Machine-learning estimates, not calculations

At the surrogate r²SCAN+rVV10 level, Nb(110)/Y2O3(110) (remark: this method failed a lab check: a work of adhesion's change between two substrates) shows a work of separation of 1.7 J/m².
At the surrogate r²SCAN+rVV10 level, Fm-3m LaP(100) on Pm-3m BaZrO3(110) shows a work of separation of 1.2 J/m².
According to surrogate r²SCAN+rVV10, Fddd TiSi2(010) on P63/mmc AuSn(10-10) has a work of separation of 1.8 J/m².
According to surrogate r²SCAN+rVV10, the Pm-3m NbIr3(110)/Pm-3m TiRe(100) interface has a work of separation of 5.8 J/m².